formula; space group; case; theory; remark; result
β-Al1.5In0.25Ga0.25O3/β-Sc1.5In0.5O3 on β-Al1.25In0.25Ga0.5O3(−201); -; -; an ML model of a dielectric-dependent hybrid + SOC; this method failed a lab check; valence band discontinuity ΔEv (positive if higher in the first layer) -0.45 eV
trigonal SrAlRuO6; P312, #149; v_Sr^×, strontium chemical potential at its upper limit; ML-r²SCAN; -; formation energy 9.69 eV
Hg0.125Mg0.875S/In0.0625Ga0.9375As on GaAs(001); -; -; ML-HSE06 + SOC; this method failed a lab check; conduction band discontinuity ΔEc (positive if higher in the second layer) -0.14 eV
(411)-oriented tetragonal NaMn2Ge2 surface; I4/mmm, #139; -; ML-r²SCAN; -; E_surf 0.86 J m⁻²
AcYWO6; P63cm; at 300 K; ML-r²SCAN; -; kL (no isotope scattering) 4.2 W/(m K)
PaCrInSiNi4O12; P-1; -; ML-HSE; -; estimated energy gap 1.99 eV
orthorhombic C4H4CuO6; P21212, #18; -; ML-r²SCAN+rVV10; -; effective mass of holes 9.7 mₑ
(101)-oriented tetragonal RaMn2As2 surface; I4/mmm, #139; -; ML-r²SCAN; -; ionisation energy 3.85 eV
film of Ag(001) on LiYF4(101) (scheelite type); -; -; ML-r²SCAN+rVV10 with HSE06 band edges; -; Schottky barrier height for electrons 3.92 eV
film of cubic GeTe(100) on hexagonal WS2(0001); -; -; ML-r²SCAN+rVV10 with HSE06 band edges; -; valence band discontinuity ΔEv (positive if higher in the film) 0.98 eV
cubic In; Im-3m, #229; single gallium impurity atom; ML-r²SCAN; -; enthalpy of solution from the pure element 0.38 eV
cubic BeS(100) with a TiSi2(111) [Fddd] overlayer, coincidence cell 2; -; -; ML-r²SCAN+rVV10; this method failed a lab check; work of separation (WoS) 0.83 J m⁻²
film of TiN(001) on BaF2(110) (fluorite type); -; -; ML-r²SCAN+rVV10; this method failed a lab check; interfacial cleavage energy 0.59 J m⁻²
tetragonal Al4BiSb3; I-42m, #121; v_Al migration, ion charge: 3, path: the easiest; ML-HSE06 on a learned potential's paths; -; activation energy for migration 1.50 eV
Pd(100)–single-layer PbI2 interface; -; -; ML-r²SCAN+rVV10; -; Wad (unrelaxed) 1.61 J m⁻²
(001)-oriented tetragonal Mg2OS surface; I-42d, #122; from the bulk band edges; ML-HSE; -; ionisation energy 6.52 eV
triclinic H28C13N13O8; P-1, #2; -; ML-r²SCAN+rVV10; -; G 8.0 GPa
Ba2TeS; P3m1; -; ML-HSE; -; optical dielectric constant 4.77
CdZn2Ge3As2P4; I-42d; -; ML-r²SCAN; -; bulk modulus B 75 GPa
cubic BaO(100) with a fcc Ag(110) overlayer, coincidence cell 2; -; -; ML-r²SCAN+rVV10; this method failed a lab check; work of separation (WoS) 0.76 J m⁻²
AgCuRuF6; C2/c; -; ML-r²SCAN and HSE06; -; optical dielectric constant 3.03
amorphous Al73Ba23Hf4 oxide; -; -; ML-r²SCAN; a learned potential made the glass; total dielectric constant (electronic + ionic) 10.1
a-Ti0.46Si0.28Al0.26Ox; -; -; ML-r²SCAN; a learned potential made the glass; formation energy -3.00 eV per atom
(111)-oriented orthorhombic NpSnTeO8 surface; Pmmm, #47; -; ML-r²SCAN+rVV10; -; ionisation energy 6.64 eV